Output of a DFT surrogate

MgSe0.0625S0.9375/Ga0.0625Al0.9375Sb heterostructure on GaSb(110) / ML-HSE06 + SOC (remark: this method failed a lab check) / valence band offset E_v(MgS0.9375Se0.0625) − E_v(Al0.9375Ga0.0625Sb): -2.3 eV
InAs0.5625P0.4375/AlAs0.9375Sb0.0625 on GaAs0.3125Sb0.6875(001) / ML-HSE06 + SOC (remark: this method failed a lab check) / valence band offset E_v(InAs0.5625P0.4375) − E_v(AlAs0.9375Sb0.0625): 0.1 eV
Ga0.875In0.125Sb/In0.375Al0.625As0.8125Sb0.1875 heterostructure on GaSb(110) / ML-HSE06 + SOC (remark: this method failed a lab check) / valence band offset E_v(In0.125Ga0.875Sb) − E_v(In0.375Al0.625As0.8125Sb0.1875): 0.7 eV
In0.75Al0.25P/In0.625Al0.375As0.875Sb0.125 on InAs(110) / ML-HSE06 + SOC (remark: this method failed a lab check) / valence band offset E_v(In0.75Al0.25P) − E_v(In0.625Al0.375As0.875Sb0.125): -0.3 eV